orthorhombic CaSiN2 (calcium silicon nitride) (Pna21, orthorhombic), Si on the N site by ML-r2SCAN with HSE06 band edges (remark: further charges may be stable) => (0/-1) charge transition level above the VBM 2.3 eV
rhombohedral TcIn3Na3O8 (R-3m, rhombohedral) by ML-r2SCAN => bulk modulus B0 99 GPa
tetragonal ordered ZnSn0.5Si0.5P2 (I-4, tetragonal), H in an interstitial position, at the defect's most favorable μ limit by ML-r2SCAN with HSE06 band edges (remark: further charges may be stable) => defect formation energy with EF halfway between the VBM and CBM 1.7 eV
Ta2O5–SiO2–SrO–Sc2O3 glass (34 mol% Ta2O5, 45.8 mol% SiO2, 15.3 mol% SrO, 4.9 mol% Sc2O3) by ML-HSE06 (remark: a learned potential made the glass) => predicted band gap including tail states 5.0 eV
CdSiAs2(110) with a Pt(110) overlayer by ML-r2SCAN+rVV10 with HSE06 band edges (remark: this method failed a lab check) => Ec − EF at the interface 0.7 eV
HfGa3 on α-Ga2O3(0001) by ML-r2SCAN with HSE06 band edges (remark: this method failed a lab check) => Ec − EF at the interface 0.4 eV
amorphous HfO2 with a crystalline NiRh metal gate, interfacial oxygen 4.5 nm⁻² by ML-r2SCAN (remark: a learned potential made the glass; this method failed a lab check) => metal gate effective work function 5.4 eV
orthorhombic Ru5NiMg2Lu (Imma, orthorhombic) by ML-r2SCAN, quasi-harmonic to first order => r2SCAN-calculated average linear thermal expansivity at T = 300 K 8 ppm/K
orthorhombic Ti2HfGe(010) slab (Cmcm, orthorhombic) by ML-r2SCAN => Ead of H using r²SCAN -0.6 eV
Hg in Ta at 900 K by ML-r2SCAN => Gibbs energy of GB segregation -0.5 eV
Nb3Se4(10-10)/Cs2O(0001) interface by ML-r2SCAN+rVV10 (remark: this method failed a lab check) => work per unit area to separate the interface into two free surfaces 0.6 J m⁻²
monoclinic Tl2La5Sr2B5O20(11-1) slab (C2/c, monoclinic) by ML-r2SCAN => valence band maximum below the vacuum level 5.5 eV
CrP3O8 (P1) by ML-r2SCAN+U => formation energy from the elements -2.3 eV per atom
tetragonal Ga (elemental gallium) (I4/mmm, tetragonal), single aluminum impurity atom by ML-r2SCAN => ΔH_sol (elemental solute reference) 0.3 eV
tetragonal CdRb2O2 (I4/mmm, tetragonal) by ML-r2SCAN+rVV10 => elastic shear modulus 12 GPa
tetragonal CdTm2Ge2(101) slab (P4/mbm, tetragonal) by ML-r2SCAN => surface energy σ 1.2 J m⁻²
trigonal Al3Sr3Si2SbO14 (P321, trigonal) by ML-r2SCAN => clamped-ion permittivity ε∞ computed with the r2SCAN functional 2.9
hexagonal Hg2Yb (P6/mmm, hexagonal), neutral Yb vacancy defect, ytterbium-rich environment by ML-r2SCAN => formation enthalpy 2.0 eV
Hf2In5B4 (Fddd) by ML-r2SCAN => predicted band gap Eg 0.0 eV
monolayer MoSe2 on Zn(10-10) by ML-r2SCAN+rVV10 => work of adhesion W_adh for rigid separation 0.4 J m⁻²
rhombohedral NbTiBaRbO6 (R3m, rhombohedral) by ML-r2SCAN => optical permittivity ε_opt 5.2
MgZnS2 (I-42d), (110) surface, from the bulk band edges by ML-HSE06 => valence band maximum below the vacuum level 7.0 eV
cubic VCu3S4 (P-43m, cubic), Co substituting for Cu by ML-r2SCAN with HSE06 band edges (remark: further charges may be stable) => (+1/0) charge transition level above the VBM 0.4 eV
P31c Si3N4(10-10) on F-43m GaN(100), fit 2 by ML-r2SCAN+rVV10 (remark: this method failed a lab check) => work per unit area to separate the interface into two free surfaces 4.2 J m⁻²